ML-r2SCAN, quasi-harmonic to first order predicts that rhombohedral RbScAsO10 [No. 160] has an α_V/3 at room temperature (r2SCAN) of 23.9 ppm/K. ML-r2SCAN, quasi-harmonic to first order predicts that hexagonal CaNb4V2B14C6 [No. 191] has an α_V/3 at room temperature (r2SCAN) of 5.4 ppm/K. ML-r2SCAN, quasi-harmonic to first order gives rhombohedral Hg6Cd [No. 148] an α_V/3 at room temperature (r2SCAN) of 29.5 ppm/K. ML-r2SCAN, quasi-harmonic to first order predicts that tetragonal CaScAs [No. 139] has an α_V/3 at room temperature (r2SCAN) of 13.8 ppm/K.